Bi2Se3 [R-3m], Se diffusion via vacancies, ion charge: -2, path: the easiest by ML-r2SCAN+rVV10 on a learned potential's paths => migration energy 1.13 eV
La3TbO6 [R-3], interstitial O diffusion, ion charge: -2, path: the easiest by ML-r2SCAN on a learned potential's paths => migration energy 1.18 eV
LaAcP2 [R-3m], Ac diffusion via vacancies, ion charge: 3, path: the easiest by ML-HSE06 on a learned potential's paths => migration energy 2.46 eV
Al7AsTe16O44 [P1], Te migration by the vacancy mechanism, charge: 3, path: the easiest by ML-r2SCAN on a learned potential's paths => migration energy 2.00 eV
CrSi2 [P6_3/mmc], interstitial Si diffusion, path: the easiest by ML-r2SCAN on a learned potential's paths => migration energy 0.72 eV
Bi [R-3m], Bi diffusion via vacancies, path: the easiest by ML-r2SCAN+rVV10 on a learned potential's paths => migration energy 0.29 eV
HfNiGe [Pnma], Ni diffusion via vacancies, path: the easiest by ML-r2SCAN on a learned potential's paths => migration energy 1.89 eV
LiGeF3 [R-3], Li diffusion via vacancies, ion charge: 2, path: the easiest by ML-HSE06 on a learned potential's paths => migration energy 0.45 eV
Sr6PdAg5 [Cmmm], Sr diffusion via vacancies, path: the easiest by ML-r2SCAN on a learned potential's paths => migration energy 0.52 eV
pyrochlore Er2Hf2O7, O diffusion via vacancies, ion charge: -2, path: the easiest by ML-r2SCAN on a learned potential's paths => migration energy 0.67 eV
ZnInPSe [R3m], interstitial Se diffusion, path: the easiest by ML-r2SCAN+rVV10 on a learned potential's paths => migration energy 0.63 eV
NiS [P4_2/m], Ni diffusion via vacancies, ion charge: 2, path: the easiest by ML-r2SCAN on a learned potential's paths => migration energy 1.21 eV